Machine-learning estimates, not calculations

Task: estimate the ML-estimated HSE06 result for Mo at a Hf site paired with Sr on the Hf site in monoclinic HfO2.
Answer: binding energy associated with Mo_Hf(-1) + Sr_Hf(-2) → Mo_Hf–Sr_Hf(-3) -0.34 eV

Q: What does surrogate HSE06 give for an extra K atom between lattice sites directly beside As at a site normally held by Al in sapphire (Al2O3)?
A: The binding energy with pair and constituents neutral is 2.9 eV.

Q: What does estimated HSE06 give for Cl substituting for Te adjacent to the Be-on-Cd substitution in zinc-blende CdTe (space group F-43m)?
A: The binding energy (positive if they attract) (Fermi level at the conduction band's bottom) is -0.03 eV.

Task: estimate the surrogate HSE06 result for a complex of Si substituting for Ga and an extra O atom between lattice sites at nearest-neighbour separation in zinc-blende GaP.
Answer: association energy for Si_Ga(+1) + O_i(0) → Si_Ga–O_i(+1) 0.32 eV

Task: estimate the ML-estimated HSE06 result for a nearest-neighbor pair of O replacing a C atom and F on the C site in 4H-SiC.
Answer: fixed-charge binding energy (q = 0) 1.57 eV

Task: estimate the surrogate HSE06 result for Ag on Si's site next to Hf on Si's site in α-quartz SiO2 (space group P3221).
Answer: binding energy of the complex formed via Ag_Si(-3) + Hf_Si(0) → Ag_Si–Hf_Si(-3) 0.22 eV

Q: What does ML-predicted HSE06 give for Zn on Ge's site next to a vacancy of Ge in diamond-cubic Ge (space group Fd-3m)?
A: The equilibrium binding energy at the valence band's top is 1.34 eV.

Q: What does ML-predicted HSE06 give for F in place of one O atom next to S substituting for O in rutile SnO2?
A: The binding energy (attraction positive) for F_O(+1) + S_O(+6) → F_O–S_O(+7) is -1.29 eV.

Task: estimate the ML-estimated HSE06 result for the C_O substitutional defect paired with the Mo_Ga substitutional defect at nearest-neighbour distance in beta-Ga2O3 (space group C2/m).
Answer: binding energy (positive if they attract) (between neutral defects) 0.9 eV

Q: What does ML-predicted HSE06 give for the first-neighbour pair formed by the Be_i defect and one Be atom in an interstitial position in wurtzite GaN (space group P63mc)?
A: The binding energy (positive if they attract) (Be_i(+2) + Be_i(+2) → Be_i–Be_i(+4)) is -1.53 eV.

Task: estimate the ML-predicted HSE06 result for a single Fe atom replacing Ga and Be at a site normally held by Ga side by side in zinc-blende GaAs (space group F-43m).
Answer: binding energy (positive if they attract) (between neutral defects) 0.13 eV

Q: What does ML-predicted HSE06 give for La at a site normally held by Zr next to the Nb-on-Zr substitution in ZrSiO4 (space group I41/amd)?
A: The fixed-charge binding energy for La_Zr(0) + Nb_Zr(+1) → La_Zr–Nb_Zr(+1) is 0.18 eV.

Task: estimate the ML-HSE06 result for the C_i-Co_i pair in diamond.
Answer: charge-neutral pair binding energy 3.86 eV

Task: estimate the estimated HSE06 result for one La atom in place of a host Ge atom as a nearest neighbour of a single Nb atom replacing Ge in α-quartz GeO2 (space group P3121).
Answer: charge-conserving binding energy for La_Ge(+1) + Nb_Ge(+1) → La_Ge–Nb_Ge(+2) 0.28 eV

Task: estimate the estimated HSE06 result for the first-neighbour pair formed by interstitial Cl and the B_Ce substitutional defect in fluorite CeO2.
Answer: binding energy (positive if they attract) (B_Ce(+1) + Cl_i(+1) → B_Ce–Cl_i(+2)) 1.81 eV

Task: estimate the ML-estimated HSE06 result for germanium at an aluminum site next to nitrogen substituting for aluminum in wurtzite AlN.
Answer: binding energy (positive if they attract) (Ge_Al(+1) + N_Al(-3) → Ge_Al–N_Al(-2)) 1.92 eV

Q: What does ML-estimated HSE06 give for a B atom occupying a Sc site next to a Ti atom occupying a Sc site in bixbyite Sc2O3?
A: The pair binding energy at total charge +2 is 0.15 eV.

Task: estimate the ML-estimated HSE06 result for the nearest-neighbour configuration of Ba on the Zr sublattice and substitutional Ge on the Zr site in monoclinic ZrO2 (space group P21/c).
Answer: energy lowering upon pairing, Ba_Zr(-2) + Ge_Zr(0) → Ba_Zr–Ge_Zr(-2) 0.92 eV

Task: estimate the ML-HSE06 result for an extra Co atom between lattice sites paired with Ag occupying one Si site at nearest-neighbour distance in diamond cubic Si (space group Fd-3m).
Answer: association energy for Ag_Si(-1) + Co_i(0) → Ag_Si–Co_i(-1) 1.39 eV

Task: estimate the ML-estimated HSE06 result for interstitial O paired with one Cr atom in an interstitial position at nearest-neighbour distance in bixbyite In2O3 (space group Ia-3).
Answer: energy released by the reaction Cr_i(0) + O_i(0) → Cr_i–O_i(0) 2.01 eV

Task: estimate the surrogate HSE06 result for a nearest-neighbor pair of a Li interstitial and interstitial H in B1 MgO.
Answer: binding energy (positive if they attract) (H_i(-1) + Li_i(+1) → H_i–Li_i(0)) 0.89 eV

Task: estimate the ML-predicted HSE06 result for substitutional B on the Si sublattice next to Ge at a Si site in hafnon, HfSiO4.
Answer: binding energy (positive if they attract) (B_Si(-1) + Ge_Si(-2) → B_Si–Ge_Si(-3)) -0.3 eV

Task: estimate the ML-HSE06 result for In on the Al site next to a vacancy on the La site in rhombohedral LaAlO3.
Answer: binding energy in the neutral charge state 0.5 eV

Q: What does surrogate HSE06 give for a complex of an extra H atom between lattice sites and Zn at an interstitial site at nearest-neighbour separation in wurtzite ZnO?
A: The reaction energy gain for H_i(+1) + Zn_i(+2) + 2 e⁻ → H_i–Zn_i(+1) is -0.23 eV.

Task: estimate the surrogate HSE06 result for a complex of vanadium replacing Si and an interstitial Cu atom in zinc-blende Si0.5Ge0.5 (space group F-43m) (alloy in an ordered configuration).
Answer: association energy (vanadium_Si^{-1} + Cu_i^{+1} -> (vanadium_Si-Cu_i)^{0}, positive means attraction) 0.82 eV

Q: What does ML-HSE06 give for a nearest-neighbor pair of a B vacancy and a Mn atom occupying a B site in cubic BN?
A: The complex binding energy with E_F at the valence band's top is 1.27 eV.

Q: What does ML-estimated HSE06 give for the first-neighbour pair formed by P substituting for Se and In at a site normally held by Zn in zinc-blende ZnSe?
A: The reaction energy gain for In_Zn(+1) + P_Se(-1) → In_Zn–P_Se(0) is 0.73 eV.

Task: estimate the ML-estimated HSE06 result for Mn on Zr's site next to N on O's site in Hf0.5Zr0.5O2 in hafnia's polar orthorhombic form, with Hf and Zr in alternate (001) planes.
Answer: energy released by the reaction Mn_Zr(0) + N_O(0) → Mn_Zr–N_O(0) 1.03 eV

Q: What does ML-HSE06 give for C at a site normally held by O immediately neighbouring La at an interstitial site in A-type La2O3?
A: The energy released by the reaction C_O(0) + La_i(+3) → C_O–La_i(+3) is 0.88 eV.

Task: estimate the estimated HSE06 result for a complex of a single La atom replacing Be and interstitial Cu at nearest-neighbour separation in wurtzite BeO (space group P63mc).
Answer: binding energy of the pair in charge state 0 2.13 eV

Q: What does estimated HSE06 give for the Li interstitial in the first coordination shell of Sc at a site normally held by Si in β-Si3N4?
A: The binding energy (attraction positive) for Sc_Si(-1) + Li_i(+1) → Sc_Si–Li_i(0) is 0.92 eV.

Q: What does estimated HSE06 give for Nb on Mo's site next to interstitial Fe in 2H-MoS2 (space group P63/mmc)?
A: The binding energy, neutral complex from neutral partners is 1.8 eV.